# ML estimates (not first-principles results)

crystal  theory  remark  estimated optical band gap (Tauc) [eV]
amorphous Sc72Hf28 oxide  ML-r2SCAN with HSE06's shift  a learned potential made the glass; this method failed a lab check  5.42
amorphous Nb58Ti26La16 oxide  ML-r2SCAN with HSE06's shift  a learned potential made the glass; this method failed a lab check  4.21
amorphous Co45Si28Zr27 oxide  ML-r2SCAN with HSE06's shift  a learned potential made the glass; this method failed a lab check  4.42
a-Hf0.87Si0.13O1.45N0.36  ML-r2SCAN with HSE06's shift  a learned potential made the glass; this method failed a lab check  4.10
a-Ge24Te39S37 (at.%)  ML-r2SCAN with HSE06's shift  a learned potential made the glass; this method failed a lab check  0.97
amorphous Ge38Ga11Te51  ML-r2SCAN with HSE06's shift  a learned potential made the glass; this method failed a lab check  0.49
amorphous In79Ga14Hf7 oxide  ML-r2SCAN with HSE06's shift  a learned potential made the glass; this method failed a lab check  2.32
amorphous Hf95Al3Si2 oxynitride with 50% N  ML-r2SCAN with HSE06's shift  a learned potential made the glass; this method failed a lab check  3.25
a-Si0.83Zr0.17O0.41N1.06  ML-r2SCAN with HSE06's shift  a learned potential made the glass; this method failed a lab check  3.59
amorphous Y64Mo15Nb11Ti10 oxide  ML-r2SCAN with HSE06's shift  a learned potential made the glass; this method failed a lab check  4.12
a-(Al2O3)0.7(Na2O)0.3  ML-r2SCAN with HSE06's shift  a learned potential made the glass; this method failed a lab check  5.09
a-(ZrO2)0.444(SiO2)0.244(Al2O3)0.111(HfO2)0.2  ML-r2SCAN with HSE06's shift  a learned potential made the glass; this method failed a lab check  5.45
a-Si0.65B0.19Y0.16O0.53N0.86  ML-r2SCAN with HSE06's shift  a learned potential made the glass; this method failed a lab check  4.52
a-Ge17Sb38S45 (at.%)  ML-r2SCAN with HSE06's shift  a learned potential made the glass; this method failed a lab check  0.80
a-(HfO2)0.734(Al2O3)0.152(La2O3)0.114  ML-r2SCAN with HSE06's shift  a learned potential made the glass; this method failed a lab check  5.64
a-(HfO2)0.889(Ta2O5)0.094(Al2O3)0.017  ML-r2SCAN with HSE06's shift  a learned potential made the glass; this method failed a lab check  5.04
a-Nb0.65Na0.35O0.75N0.7  ML-r2SCAN with HSE06's shift  a learned potential made the glass; this method failed a lab check  3.06
a-W33As18Te19Se30 (at.%)  ML-r2SCAN with HSE06's shift  a learned potential made the glass; this method failed a lab check  1.60
amorphous Ta73Ni14Si13 oxide  ML-r2SCAN with HSE06's shift  a learned potential made the glass; this method failed a lab check  4.70
a-Si0.56Na0.44O0.46N0.59  ML-r2SCAN with HSE06's shift  a learned potential made the glass; this method failed a lab check  4.44
amorphous Hf50Zr31Y19 oxide  ML-r2SCAN with HSE06's shift  a learned potential made the glass; this method failed a lab check  5.29
a-Bi47Au47S6 (at.%)  ML-r2SCAN with HSE06's shift  a learned potential made the glass; this method failed a lab check  1.51
a-(Nb2O5)0.342(TiO2)0.577(GeO2)0.081  ML-r2SCAN with HSE06's shift  a learned potential made the glass; this method failed a lab check  4.10
a-As38Te55Se7 (at.%)  ML-r2SCAN with HSE06's shift  a learned potential made the glass; this method failed a lab check  0.72